* Zr2Cu on Ge(111): ML-r2SCAN with HSE06 band edges (remark: this method failed a lab check) Schottky barrier Φn 0.5 eV
* CuAl in contact with AlAs (001): ML-r2SCAN with HSE06 band edges (remark: this method failed a lab check) Schottky barrier Φn 0.9 eV
* Pd2B in contact with CdSe (000-1): ML-r2SCAN with HSE06 band edges (remark: this method failed a lab check) Schottky barrier Φn 0.1 eV
* Ta2Si on c-BN(001): ML-r2SCAN with HSE06 band edges (remark: this method failed a lab check) Schottky barrier Φn 3.0 eV
* LaRh2 on AlGaAs2(001): ML-r2SCAN with HSE06 band edges (remark: this method failed a lab check) Schottky barrier Φn 0.7 eV
* Au3Zn in contact with GaN (0001): ML-r2SCAN with HSE06 band edges (remark: this method failed a lab check) Schottky barrier Φn 0.9 eV
* Ir in contact with AlGaSb2 (001): ML-r2SCAN with HSE06 band edges (remark: this method failed a lab check) Schottky barrier Φn 0.5 eV
* Ta2AlC on ZnO(000-1): ML-r2SCAN with HSE06 band edges (remark: this method failed a lab check) Schottky barrier Φn 0.1 eV
* Pt3Sn on diamond(001): ML-r2SCAN with HSE06 band edges (remark: this method failed a lab check) Schottky barrier Φn 4.5 eV
* Nb3Pt in contact with GaN (000-1): ML-r2SCAN with HSE06 band edges (remark: this method failed a lab check) Schottky barrier Φn 0.9 eV
* TaB2 on ZnS(110): ML-r2SCAN with HSE06 band edges (remark: this method failed a lab check) Schottky barrier Φn 1.3 eV
* Sc5Sn3 in contact with 6H-SiC (000-1): ML-r2SCAN with HSE06 band edges (remark: this method failed a lab check) Schottky barrier Φn 0.8 eV